Machine-learning estimates for real and hypothetical materials.

| Formula | Symmetry | Functional | Result |
|---|---|---|---|
| ZnNa6O4 | Immm, No. 71 | ML-r²SCAN, quasi-harmonic to first order | mean linear thermal expansion at 300 K by r2SCAN 21 10⁻⁶/K |
| La6Ge10Ir2Pt5Rh3 | R3m | ML-r²SCAN, quasi-harmonic to first order | mean linear thermal expansion at 300 K by r2SCAN 10 10⁻⁶/K |
| In5AgZr4 | P4/mmm, No. 123 | ML-r2SCAN | mean linear thermal expansion at 300 K 12 ppm/K |
| V4Ca4Rb4KO16F | I-4, No. 82 | ML-r²SCAN, quasi-harmonic to first order | mean linear thermal expansion at 300 K by r2SCAN 16 10⁻⁶/K |
| ZnBeAl2 | Fm-3m, No. 225 | ML-r2SCAN | mean linear thermal expansion at 300 K 20 ppm/K |
| W5C3 | P63/mcm | ML-r2SCAN | mean linear thermal expansion at 300 K 5 ppm/K |
| Cu10Li3B7C2 | I4/mcm, No. 140 | ML-r2SCAN | mean linear thermal expansion at 300 K 12 ppm/K |
| Hf14ThC8 | Fd-3m | ML-r2SCAN | mean linear thermal expansion at 300 K 5 ppm/K |
| BiIn2Ti3 | P4/mmm, No. 123 | ML-r²SCAN, quasi-harmonic to first order | mean linear thermal expansion at 300 K by r2SCAN 12 10⁻⁶/K |
| Sr2SeO5 | I4mm, No. 107 | ML-r2SCAN | mean linear thermal expansion at 300 K 16 ppm/K |
| Pd3IrNiBa | Pnma, No. 62 | ML-r²SCAN, quasi-harmonic to first order | mean linear thermal expansion at 300 K by r2SCAN 12 10⁻⁶/K |
| MoFe15 | Pm-3m | ML-r2SCAN | mean linear thermal expansion at 300 K 11 ppm/K |
| mercuric fluoride (HgF2) | P213, No. 198 | ML-r²SCAN, quasi-harmonic to first order | mean linear thermal expansion at 300 K by r2SCAN 19 10⁻⁶/K |
| NdMnVSi3 | Cmcm | ML-r2SCAN | mean linear thermal expansion at 300 K 11 ppm/K |
| Sc8BiAsP2Se4 | F-43m | ML-r2SCAN | mean linear thermal expansion at 300 K 12 ppm/K |
| InB3Ir2O9 | Fmmm, No. 69 | ML-r²SCAN, quasi-harmonic to first order | mean linear thermal expansion at 300 K by r2SCAN 4 10⁻⁶/K |